ML estimates for materials that may not exist (not simulated directly).

According to ML-r2SCAN, SnAg7CdGe7 [#87] has an interband contribution to ε_2 at 1.25 eV of 49.8. According to ML-r2SCAN, Sr4CoSc3 [C2/m] has an interband contribution to ε_2 at 1.25 eV of 19.9. According to ML-r2SCAN, Co3Al13NbLa2 [#6] has an interband contribution to ε_2 at 1.25 eV of 31.4. According to ML-r2SCAN, Hf4LaN5 [#166] has an interband contribution to ε_2 at 1.25 eV of 8.7. According to ML-r2SCAN, Ru5CrHf6 [#71] has an interband contribution to ε_2 at 1.25 eV of 21.6. According to ML-r2SCAN, Sc6BBi [#123] has an interband contribution to ε_2 at 1.25 eV of 22.5. At the ML-r2SCAN level, Sr2PtGa10 [I4/mmm] shows an interband contribution to ε_2 at 1.25 eV of 22.7. According to ML-r2SCAN, Pt2Ni2Rh [#166] has an interband contribution to ε_2 at 1.25 eV of 43.9. According to ML-r2SCAN, InMg2Sr [#63] has an interband contribution to ε_2 at 1.25 eV of 26.8. According to ML-r2SCAN, O2RuIr5 [#38] has an interband contribution to ε_2 at 1.25 eV of 38.3. According to ML-r2SCAN, Ga12Ni12Ba7 [#166] has an interband contribution to ε_2 at 1.25 eV of 23.7. According to ML-r2SCAN+rVV10, AlY6Te5 [#12] has an interband contribution to ε_2 at 1.25 eV of 6.5. At the ML-r2SCAN level, Ga2TlSc2BrNO [#143] shows an interband contribution to ε_2 at 1.25 eV of 14.9. According to ML-r2SCAN, NiPd5Au6 [Immm] has an interband contribution to ε_2 at 1.25 eV of 31.3. According to ML-r2SCAN, Rh5RuZn4 [P4/mmm] has an interband contribution to ε_2 at 1.25 eV of 34.1. According to ML-r2SCAN, Co4Ni3Mo2 [#12] has an interband contribution to ε_2 at 1.25 eV of 47.5.